Source of all values: a machine-learned model estimating the named method's output, not calculations or measurements. Some random noise has been added.

For a system consisting of the lanthanum–hafnium complex (La_Ge–Hf_Ge) in diamond-cubic germanium (Fd3̄m, #227), the surrogate hybrid DFT (HSE06) binding energy (positive if they attract) (between neutral defects) is 2.56 eV.
In surrogate hybrid DFT (HSE06), the binding energy (positive if they attract) (between neutral defects) associated with W_i-Ti_Ge in diamond-cubic Ge is 1.6 eV.
The surrogate hybrid DFT (HSE06) data give the sequential binding energy (energy with which the preformed neutral cluster holds one further neutral interstitial) for the complex formed when Al at an interstitial site joins the dopant-decorated vacancy Be3V in diamond cubic elemental silicon (Fd-3m) as 3.38 eV.
In the surrogate hybrid DFT (HSE06) description of the Mn-Be pair (Mn_Ge–Be_Ge) in diamond-cubic germanium (Fd-3m), the complex binding energy (isolated defects minus complex) for neutral defects is -0.2 eV.
The predicted vacancy-dopant cluster binding energy (amount by which the neutral cluster lies below all its isolated neutral parts) for the dopant-decorated vacancy As2In2V in diamond cubic silicon (Fd-3m), using surrogate hybrid DFT (HSE06), is 6.1 eV.
We consider F on Ge's site next to interstitial H in zinc-blende SiGe (F-43m, an ordered alloy), for which the surrogate hybrid DFT (HSE06) association energy for neutral defects (> 0 is attractive) is about 2.7 eV.
Within surrogate hybrid DFT (HSE06), the E_b (positive = bound) for neutral defects for a Pt–Zr defect pair (Pt_{Ge}–Zr_{i}) in zinc-blende SiGe (ordered alloy) comes to 1.8 eV.
What does surrogate hybrid DFT (HSE06) give for the binding energy (positive if they attract) (between neutral defects) of Al on Si's site next to Au on Si's site in diamond cubic Si (Fd-3m)? 0.8 eV.
According to surrogate hybrid DFT (HSE06), the complex binding energy (neutral defects, positive means attraction) for Au at a substitutional site next to O at a substitutional site in Si-I equals 1.75 eV.
According to surrogate hybrid DFT (HSE06), the binding energy (> 0 is attractive) for neutral pair from neutral constituents for the N–Pt complex (N(Ge)–Pt(i)) in zinc blende SiGe (atomically ordered alloy) equals 2.0 eV.
Note on Ni on Si's site next to interstitial Ru in zinc-blende SiGe (F-43m, an ordered alloy): E<sub>bind</sub> for neutral defects (positive if bound) with surrogate hybrid DFT (HSE06) is 1.5 eV.
If you need the interstitial detachment energy (cost of moving the added interstitial far from the cluster, all species neutral) for the vacancy-centred B2V cluster in diamond-cubic germanium (Fd-3m) after capturing the Al interstitial, surrogate hybrid DFT (HSE06) gives 6.3 eV.
Applied to Pd on Si's site next to vanadium on Si's site in zinc-blende SiGe (F-43m, an ordered alloy), surrogate hybrid DFT (HSE06) gives the binding energy (positive if they attract) (between neutral defects) as 1.7 eV.
According to surrogate hybrid DFT (HSE06), the binding energy (positive if they attract) (between neutral defects) for S on Si's site next to interstitial C in diamond cubic Si (Fd-3m) equals about 1.96 eV.
Applied to a pair made of a substitutional Li impurity at the Ge site and a substitutional Ga impurity at the Si site in zinc-blende Si0.5Ge0.5 (an ordered alloy), surrogate hybrid DFT (HSE06) gives the pair binding energy for neutral defects (isolated defects minus complex) as about 0.58 eV.
In the surrogate hybrid DFT (HSE06) description of the O interstitial added to a complex of one vacancy and two In on adjoining lattice sites in Ge (germanium), the incremental binding energy (separate cluster and interstitial minus the combined complex, all neutral) is about 2.19 eV.
